Estimates for ideal, clean interfaces

Fm-3m ScSe(100) on F-43m CuI(110)
functional: ML-estimated r2SCAN+rVV10
remark: this method failed a lab check: work of separation
interfacial work of separation: 0.3 J m-2

Al(001) on ZnF2(110) (rutile structure)
functional: ML-estimated r2SCAN+rVV10
remark: this method failed a lab check: a work of adhesion's change between two substrates
interfacial work of separation: 0.64 J m-2

Pm-3m SrTl(110)/R3m InSe(0001)
functional: ML-estimated r2SCAN+rVV10
remark: this method failed a lab check: work of separation
interfacial work of separation: 0.64 J m-2

Fm-3m InTe(100)/Pnma Cr3C2(101)
functional: ML-estimated r2SCAN+rVV10
interfacial work of separation: 1.89 J m-2

Fd-3m MgCu2(111)/P4/mmm TiAlN2(001) [rock salt (100)]
functional: ML-estimated r2SCAN+rVV10
interfacial work of separation: 2.33 J m-2

Ti(0001) on Si-ended Ti3SiC2(0001) (312 MAX structure)
functional: ML-estimated r2SCAN+rVV10
remark: this method has passed no lab check, and failed one on pairs that react
interfacial work of separation: 4.74 J m-2

Pm-3m RuAl(100)/P213 PdGa(100)
functional: ML-estimated r2SCAN+rVV10
interfacial work of separation: 3.97 J m-2

Pm-3m ZrRu(110)/Pm-3n V3Si(110)
functional: ML-estimated r2SCAN+rVV10
interfacial work of separation: 4.59 J m-2

C2/m Nb6C5(110) on Fm-3m Au(110)
functional: ML-estimated r2SCAN+rVV10
interfacial work of separation: 3.05 J m-2

Pm-3m YPt3(110)/P-3m1 ZrTe2(0001)
functional: ML-estimated r2SCAN+rVV10
interfacial work of separation: 1.65 J m-2

F-43m AgI(100)/P-4m2 InGaSb2(001) [zincblende (100)]
functional: ML-estimated r2SCAN+rVV10
interfacial work of separation: 0.76 J m-2

Fm-3m Th(100) on Im-3m Na(100)
functional: ML-estimated r2SCAN+rVV10
interfacial work of separation: 0.7 J m-2

I4/mmm TiH2(101)/Pnma NiSi(011)
functional: ML-estimated r2SCAN+rVV10
interfacial work of separation: 2.37 J m-2

Fm-3m HfN(100) on P4/nmm HfSiS(001)
functional: ML-estimated r2SCAN+rVV10
interfacial work of separation: 1.42 J m-2

Fd-3m LaRh2(111)/P212121 KAs(001)
functional: ML-estimated r2SCAN+rVV10
remark: this method failed a lab check: work of separation
interfacial work of separation: 1.15 J m-2

I41/amd Sn(101) on I-42d AgInSe2(101)
functional: ML-estimated r2SCAN+rVV10
remark: this method failed a lab check: work of separation
interfacial work of separation: 0.68 J m-2

Im-3m Nb(100)/Cmce Ga(111)
functional: ML-estimated r2SCAN+rVV10
interfacial work of separation: 3.64 J m-2

P-3m1 Sc2C(01-11)/Pnnm CaBr2(010)
functional: ML-estimated r2SCAN+rVV10
remark: this method failed a lab check: work of separation
interfacial work of separation: 0.53 J m-2

I-4 Ni3P(110) on P6/mmm LaCu2(0001)
functional: ML-estimated r2SCAN+rVV10
interfacial work of separation: 2.55 J m-2

P4/mmm TiAlN2(110) [rock salt (100)]/Pnma BiCuS2(001)
functional: ML-estimated r2SCAN+rVV10
remark: this method failed a lab check: work of separation
interfacial work of separation: 1.12 J m-2

Fd-3m LaRu2(110)/P-6m2 WC(10-10)
functional: ML-estimated r2SCAN+rVV10
interfacial work of separation: 4.35 J m-2

I4/mmm TiAl3(101) on I222 Ag2BaSnSe4(001)
functional: ML-estimated r2SCAN+rVV10
remark: this method failed a lab check: work of separation
interfacial work of separation: 1.87 J m-2

R-3m RbDyO2(0001)/I-42d MgGeP2(100)
functional: ML-estimated r2SCAN+rVV10
interfacial work of separation: 0.37 J m-2

Fm-3m ThN(110)/R3c BiAlO3(11-20)
functional: ML-estimated r2SCAN+rVV10
remark: this method failed a lab check: work of separation
interfacial work of separation: 3.77 J m-2

Fm-3m TiC(100)/Fm-3m LiF(100)
functional: ML-estimated r2SCAN+rVV10
remark: this method failed a lab check: work of separation
interfacial work of separation: 0.38 J m-2

P213 PtAl(110)/F-43m ZnS(110)
functional: ML-estimated r2SCAN+rVV10
remark: this method failed a lab check: work of separation
interfacial work of separation: 1.33 J m-2

Pm-3n Nb3Pt(100)/P42/mcm AgTaF6(001)
functional: ML-estimated r2SCAN+rVV10
remark: this method failed a lab check: work of separation
interfacial work of separation: 1.89 J m-2

P-6m2 MoC(11-20) on R-3m B6O(01-12)
functional: ML-estimated r2SCAN+rVV10
remark: this method failed a lab check: work of separation
interfacial work of separation: 4.67 J m-2

I4/mcm Cr5B3(001)/Fd-3m LuIr2(100)
functional: ML-estimated r2SCAN+rVV10
interfacial work of separation: 5.18 J m-2

P21/c LaVO4(001)/R-3m RbLuO2(10-14)
functional: ML-estimated r2SCAN+rVV10
interfacial work of separation: 0.87 J m-2

Pnma ZrGe(110)/R-3m B(11-20)
functional: ML-estimated r2SCAN+rVV10
remark: this method failed a lab check: work of separation
interfacial work of separation: 2.59 J m-2

P21 HfZrO4(001) [ferroelectric hafnia (100)]/P-421m BaSe3(001)
functional: ML-estimated r2SCAN+rVV10
interfacial work of separation: 0.63 J m-2